Estimates, from a fitted model

# ML-estimated fundamental band gap [eV]; ML-estimated volume per atom [Å³]; ML-estimated bulk modulus [GPa]; ML-estimated highest phonon frequency [meV]; ML-estimated ΔH_f [eV/atom]
Li1.8Na0.2ZrTeO6: 4.05 10.86 126 103 -2.37
Ba0.7Sr0.3La4Ti4O15 (P-3c1, trigonal): 3.89 12.51 158 96.3 -3.59
Al0.81Ga0.19As0.556Sb0.444: 1.54 25.3 66 46.3 -0.41
Cs2ZnF4: 7.54 20.2 28.9 52.2 -2.91
La3GeSe7Ag: 1.98 25.6 56 33.2 -1.58
In0.9Ga0.1N: 1.12 14.98 135 78.3 -0.14
Ti0.48Ge0.52O2: 3.48 10.03 217 106 -2.58
H5C3AuSO2: 3.02 11.82 12.4 425 -0.30
C3P4: 1.91 18.62 16.2 182 0.45
GdV4Cr3Rh4O22: 1.56 11.72 138 106 -2.08
PAsSe3: 1.91 25.8 19.1 54.9 -0.16
La2Ga0.33As0.97Sb0.03Se5: 1.37 26.0 50 33.1 -1.49
In0.95Ga1.05CuS3.5: 1.95 21.1 60 46.1 -0.74
PRb3Se4: 2.60 34.0 15.5 54.7 -1.05
Li2Zn(GeS3)2: 3.33 20.9 36.2 58.9 -0.87
K2CaV4O12: 2.87 16.54 41.3 124 -2.55
Zn0.92Hg0.08Se: 2.10 23.1 62 28.1 -0.80
Rb2CdGe3Se8: 2.24 29.8 19.3 38.7 -0.70
Ge2O: 1.33 18.06 43.3 58.5 -0.78
CsLaCdSe3: 2.74 33.3 21.8 25.5 -1.59
GaCu0.7Ag0.3Se2: 1.61 22.6 61 32.2 -0.55
Bi1.96Ga0.04Se3: 0.51 28.3 40.1 22.6 -0.30
BaLi1.7Ag0.3GeS4: 3.17 22.3 42.7 58.5 -1.37
MnMgBiF: 0.88 20.0 48.1 37.6 -1.40